Properties predicted by machine learning for possibly hypothetical materials.

Within ML-r²SCAN, AlAs (001) with a LaSi₂ overlayer is found to have an interface energy of -0.05 J/m2.
Within ML-r²SCAN, ScPd2Ga on CdTe(001) is found to have an interface energy of 0.24 J/m2.
Within ML-r²SCAN, BeTe (001) with a TaMoN overlayer is found to have an interface energy of 0.19 J/m2.
Within ML-r²SCAN, Ga₂AsP (110) with an YB₂ overlayer is found to have an interface energy of 0.38 J/m2.
RhSn2 on BeTe(110) was studied in ML-r²SCAN, where its interface energy equals 0.93 J/m2.
Within ML-r²SCAN, Cd₂SeTe (110) with an ErGa₃ overlayer is found to have an interface energy of -0.07 J/m2.
4H-SiC (0001) with a PdCoO₂ overlayer was studied in ML-r²SCAN, where its interface energy equals -3.76 J/m2.
Within ML-r²SCAN, β-Ga₂O₃ (001) with a LaIr₂ overlayer is found to have an interface energy of -0.88 J/m2.